Learned estimates of DFT results for real and hypothetical materials.

Formula	Space group	Functional	Result
Ag9Rb2KSe2S4	#82	ML-r2SCAN	optical permittivity ε$_{opt}$ 7.06
CaSe	R3m, rhombohedral	ML-HSE06	optical permittivity ε$_{opt}$ 4.91
Ca$_{4}$OS$_{3}$	P-43m, cubic	ML-HSE06	optical permittivity ε$_{opt}$ 3.47
Fr$_{2}$Y$_{2}$ScHS$_{6}$	C2/m, monoclinic	ML-HSE06	optical permittivity ε$_{opt}$ 4.54
BeThN$_{2}$	P2$_{1}$/c, monoclinic	ML-r2SCAN	optical permittivity ε$_{opt}$ 7.14
Ba3MnRu2O9	P63/mmc	ML-r2SCAN+U and PBEsol+U	optical permittivity ε$_{opt}$ 8.6
Au6SnGe3Si6P12	R3m	ML-HSE06	optical permittivity ε$_{opt}$ 14.3
CsBe$_{4}$As$_{3}$	P4/mmm, tetragonal	ML-r2SCAN	optical dielectric constant calculated with r2SCAN 7.94